# Learned estimates of DFT results for materials that may not exist (not simulated directly)

In$_{2}$Si$_{4}$Ru$_{3}$Pt$_{3}$ (Fmmm, no. 69); ML-r2SCAN meta-GGA; plasma frequency: 3.61 eV
PuNi$_{6}$Ge$_{3}$Te$_{16}$ (P2$_{1}$, no. 4); ML-r2SCAN, from the Fermi surface; average plasma frequency ω$_{p}$: 1.36 eV
Ca6CoAg5 (Cmmm); ML-r2SCAN meta-GGA; plasma frequency: 3.92 eV
YTi2Ge2B (P4/mmm); ML-r2SCAN meta-GGA; plasma frequency: 2.91 eV
AlZnFe$_{6}$C$_{2}$ (Imm2, no. 44); ML-r2SCAN meta-GGA; plasma frequency: 2.07 eV
Sc3Ir2Pt (P4/mmm); ML-r2SCAN meta-GGA; plasma frequency: 5.16 eV
La$_{4}$Ni$_{2}$In$_{5}$ (P6$_{3}$mc, no. 186); ML-r2SCAN meta-GGA; plasma frequency: 2.21 eV
La$_{2}$Au$_{6}$Sn (P$\bar{3}$m1, no. 164); ML-r2SCAN meta-GGA; plasma frequency: 4.11 eV
Si$_{5}$Ir$_{4}$Pt$_{6}$Rh$_{5}$ (C2/m, no. 12); ML-r2SCAN meta-GGA; plasma frequency: 3.16 eV
LiRh$_{2}$Au$_{2}$In$_{7}$ (P$\bar{1}$, no. 2); ML-r2SCAN meta-GGA; plasma frequency: 4.80 eV
LaAg$_{4}$Ga$_{6}$ (P$\bar{6}$m2, no. 187); ML-r2SCAN meta-GGA; plasma frequency: 4.67 eV